{"compound": "KLiSeO3·2H2O", "space_group": "Cm, monoclinic", "method": "ML-DFT (r2SCAN)", "CBM effective mass [m0]": 1.5}
{"compound": "SnTlRbS3", "space_group": "Cmcm, orthorhombic", "method": "ML-r2SCAN+rVV10", "CBM effective mass [m0]": 0.5}
{"compound": "In2GeTe4", "space_group": "Cmc2_1, orthorhombic", "method": "ML-r2SCAN+rVV10", "CBM effective mass [m0]": 0.3}
{"compound": "Ac2TePdO7", "space_group": "C2/c", "method": "ML-DFT (r2SCAN)", "CBM effective mass [m0]": 2.1}
{"compound": "NpTl3H6", "space_group": "C2/m, monoclinic", "method": "ML-DFT (r2SCAN)", "CBM effective mass [m0]": 0.5}
{"compound": "MgCs2SiSe4", "space_group": "I-42m, tetragonal", "method": "ML-DFT (r2SCAN)", "CBM effective mass [m0]": 0.5}
{"compound": "AlSrAsO5", "space_group": "P3_121, trigonal", "method": "ML-DFT (r2SCAN)", "CBM effective mass [m0]": 0.5}
{"compound": "KNa3Au2Bi2", "space_group": "P21", "method": "ML-r2SCAN+rVV10", "CBM effective mass [m0]": 0.26}